ML-r2SCAN+rVV10 gives Rb₂MgGeTe₄ (No. 121) (temperature: 300) an isotopically pure average lattice thermal conductivity at 300 K (r2SCAN, BTE) of 1.21 W m-1 K-1.